A fitted model's guesses for known or invented materials (not first-principles results):

We ran ML-r²SCAN+U on monoclinic Fr2Cr9O2F27 (P2, No. 3) and found that its bulk elastic modulus is 50 GPa.